Neural-network predictions (not first-principles results)

With ML-DFT-r2SCAN, we obtain for the interface between Au3Nb and amorphous HfO2 (remark: a learned potential made the glass) an unrelaxed work of separation of 0.86 J/m².